Compound, Space group, Functional, Remark, Energy advantage of parallel spin alignment over the best alternative arrangement [meV per magnetic atom]
SnCoNiCuTe4, I-4, ML-r2SCAN+rVV10, -, -16
Cu2Ho2O5, Pna2_1, ML-r2SCAN, 4f moments left out, -5
FeCuLu2C2O6, Pnc2, ML-r2SCAN+U, -, -74
Mo9Zr5U4, P-31m, ML-r2SCAN, -, -3
V2AlSe4, Fd-3m, ML-r2SCAN+rVV10, -, 4
Ta4Fe4Ge7, I4/mmm, ML-r2SCAN, -, -29
Fe8Te, Amm2, ML-r2SCAN, -, 27
VCo3P3, Cmcm, ML-r2SCAN+rVV10, -, -10
FeCO3N, P2/c, ML-r2SCAN+U+rVV10, -, -60
IrLiFr3O4, C2/c, ML-r2SCAN, -, -3
Pt2Pd9Co, I-4m2, ML-r2SCAN, -, 23
Ni2Co8Hf3Ge5, C2/m, ML-r2SCAN, -, -11
Cs3VMo2(TeO4)6, C2/m, ML-r2SCAN+U, -, -1
V2CoCuO7, P-1, ML-r2SCAN, -, -6
Co3Sc2, Cmce, ML-r2SCAN+rVV10, -, -3
Pd2Gd2O5, P63/mmc, ML-r2SCAN, -, -4